{"formula": "Nb(110)/wolframite-type ZnWO4(010) interface", "xc": "ML-r2SCAN+rVV10 with HSE06 band edges", "electron barrier height [eV]": 0.42}